Surrogate-model predictions

| crystal | symmetry | case | functional | remark | result |
|---|---|---|---|---|---|
| monoclinic HfO₂ | - | barium–lanthanum defect pair (Ba_{Hf}–La_{Hf}) | ML-predicted HSE06 | shallow levels aren't counted | transition level above valence band (-1/-3) 1.86 eV |
| 3C-SiC | F-43m | Ru on C's site next to a vacancy of Si | ML-estimated HSE06 | shallow levels aren't counted | transition level above valence band (0/-1) 2.1 eV |